Machine-learning estimates for real and hypothetical materials:

A neutral missing Se atom (v_Se) in Pd2BaSe3 [P4_12_12] (Se-rich) was studied in ML-DFT (r2SCAN), where its formation energy equals 2.3 eV.
Within ML-r2SCAN+rVV10, a neutral Ni vacancy in Na2Ag2Ni15 [R-3m] (Ni-rich) is found to have a formation energy of 0.8 eV.
Within ML-DFT (r2SCAN), a neutral missing N atom (v_N) in WTiN [P4/nmm] (N-rich) is found to have a formation energy of 3.2 eV.
A neutral missing Na atom (v_Na) in Nb3NaO8 [P2_1/c] (Na-rich) was studied in ML-DFT (r2SCAN), where its formation energy equals 5.7 eV.
A neutral O vacancy in Y2OSe2 [P21/c] (O-rich) was studied in ML-DFT (r2SCAN), where its formation energy equals 6.8 eV.
A neutral missing P atom (v_P) in GaP [P6_3mc] (P-rich) was studied in ML-r2SCAN+rVV10, where its formation energy equals 4.1 eV.
Within ML-DFT (r2SCAN), a neutral missing S atom (v_S) in Mo2Ga3S7 [P-6] (S-rich) is found to have a formation energy of 2.9 eV.
A neutral missing S atom (v_S) in Zr6ZnS3 [P2_1/m] (S-rich) was studied in ML-DFT (r2SCAN), where its formation energy equals 4.2 eV.